Estimates from a network trained on simulations for materials that may not exist:

When S3C4 (Pna2_1) is calculated with ML-r²SCAN (remark: without LO-TO splitting), the highest-frequency Γ mode without LO–TO splitting is 1772 1/cm.
When SrLi3LaSeS3 (R3) is calculated with ML-r²SCAN+rVV10 (remark: without LO-TO splitting), the highest-frequency Γ mode without LO–TO splitting is 377 1/cm.
When KNaTeO3·3H2O (P31c) is calculated with ML-r²SCAN (remark: without LO-TO splitting), the highest-frequency Γ mode without LO–TO splitting is 3466 1/cm.
When Ga2EuSi2O8 (P-3) is calculated with ML-r²SCAN (remark: without LO-TO splitting), the highest-frequency Γ mode without LO–TO splitting is 1095 1/cm.